According to ML-r2SCAN+rVV10, TaI2Cl2 (space group No. 71) has a CBM effective mass of 2.1 m_e. According to ML-r2SCAN+rVV10, C13Cl15F3N2OAs (space group No. 4) has a CBM effective mass of 12 m_e.